| Formula | Symmetry | Case | Method | Remark | Result |
|---|---|---|---|---|---|
| cubic HfSr4Ge3O12 | Im-3m | - | ML-r²SCAN+U and HSE06 | - | static dielectric constant κ 26.1 |
| Si0.62Sc0.24Ta0.14OxNy glass (N/(N+O) = 0.25) | - | - | ML-r2SCAN | a learned potential made the glass | E_form -2.56 eV/atom |
| monoclinic AuPd6Cr2 | C2/m | - | ML-r2SCAN | - | predicted band gap Eg 0.00 eV |
| Nb(110) in contact with matlockite-type LaOBr(001) | - | - | ML-r²SCAN+rVV10 with HSE06 band edges | - | n-type barrier height 1.13 eV |
| Al2Si3PdPtO12 | C2/c | - | ML-r2SCAN | - | predicted band gap Eg 1.70 eV |
| orthorhombic MgCu2GeSe2S2 | Fmm2 | sulfur vacancy (V_S) | ML-r²SCAN with HSE06 band edges | further charges may be stable | (0/−1) acceptor level above the valence band 1.44 eV |
| monoclinic InMg2AgSe4 | Cm | interstitial arsenic (As_i) | an ML model of the study of a defect (r²SCAN+rVV10, against HSE06's band edges, with one trapped carrier's self-interaction removed) | further charges may be stable | defect formation energy at mid-gap under the most favorable growth conditions 2.05 eV |
| SiO2-Al2O3-La2O3 glass (27.5 mol% Al2O3 and 13.4 mol% La2O3, balance SiO2) | - | - | an ML model of a learned potential | - | density (d) 3.34 g/cm3 |